Estimates, from a fitted model

Each compound, then its ML-estimated total thermal conductivity [W/(m K)]
BaK2P2SO10 | 1.38
Rb6BAs3 | 0.76
ZnNi10As3 | 15.5
Y5Dy3S12 | 1.69
Mg2Ge0.85Sn0.15O4 | 5.6
Ta3Ge4Br | 11.2
CoFe2S4 | 4.07
RbY0.27Lu0.73F4 | 1.74
In4Zn3Ca2Rb6O14 | 2.22
V3RbP4O15 | 3.84
BaSiP2 | 4.03
AgSb | 21.8
AsSeBr | 1.29
K6CoAs0.1P1.9 (P-62m) | 1.09
LiY0.78Lu0.22F4 | 4.45
NbFeS4 | 5.1